The (10-10) surface of RaMg2Bi2 (space group P-3m1) (from the bulk band edges) was studied in ML-r2SCAN+rVV10, where its ionisation energy equals 2.86 eV. Within ML-r2SCAN+rVV10, InGaAs2 (100) [P-4m2] [zincblende (110)] on an InGaO3 (0001) [P63/mmc] substrate, coincidence cell 2 (remark: this method failed a lab check) is found to have an ideal work of separation of 0.89 J m⁻². Within an ML model of the study of adsorption in HSE06 (starting from r2SCAN+rVV10's structures), a (100)-oriented Hg3ZnTe4 surface (space group P-43m) is found to have an O adsorption energy (HSE06) of 2.25 eV. Within ML-r2SCAN+rVV10, a (105)-oriented MoW7 surface (space group I-4m2) is found to have an electron work function of 4.51 eV. the gadolinium disilicide/Ga2AsSb (001) interface was studied in ML-r²SCAN, where its interface energy equals -0.35 J m⁻². Within ML-r2SCAN+rVV10, ScPt3 (110) [Pm-3m] on a magnesium fluoride (100) [P42/mnm] substrate (remark: this method failed a lab check) is found to have an ideal work of separation of 0.76 J m⁻². Within ML-HSE06 + SOC, the InAs0.5P0.5/In0.9375Ga0.0625As0.5625P0.4375 heterojunction, pseudomorphic on MgS0.5Se0.5(110) (remark: this method failed a lab check) is found to have a valence band step from In0.9375Ga0.0625As0.5625P0.4375 to InAs0.5P0.5 of -0.01 eV. a (103)-oriented CrBe4 surface (space group I4/mmm) was studied in ML-r²SCAN, where its surface energy per unit area equals 2.57 J m⁻².